Task: estimate the ML-r²SCAN+rVV10 result for hafnium barium oxynitride glass (Hf₀.₅₈Ba₀.₄₂O₀.₇₇₄N₀.₅₃₈) (remark: a learned potential made the glass).
Answer: density 7.44 g/cm³

Task: estimate the ML-DFT-r2SCAN result for glassy Ni₀.₅₄Co₀.₂₈B₀.₁₈ (remark: a learned potential made the glass).
Answer: density 8.46 g/cm³

Task: estimate the ML-r²SCAN+rVV10 result for amorphous As55Bi45 oxide (remark: a learned potential made the glass).
Answer: density 6.51 g/cm³

Q: What does ML-r²SCAN+rVV10 give for amorphous Sb55Te25Se20 (remark: a learned potential made the glass)?
A: The density is 5.81 g/cm³.

Q: What does ML-r²SCAN+rVV10 give for Ta₀.₈₃Ti₀.₁₇Ox glass (remark: a learned potential made the glass)?
A: The density is 7.05 g/cm³.

Task: estimate the ML-r²SCAN+rVV10 result for amorphous B56Al24Zn20 oxide (remark: a learned potential made the glass).
Answer: density 2.88 g/cm³

Task: estimate the ML-DFT-r2SCAN result for B₀.₆₈Ge₀.₃₂ glass (remark: a learned potential made the glass).
Answer: density 4.94 g/cm³

Task: estimate the ML-DFT-r2SCAN result for glassy Ti₀.₆₃B₀.₂Mo₀.₁₂P₀.₀₅ (remark: a learned potential made the glass).
Answer: density 5.28 g/cm³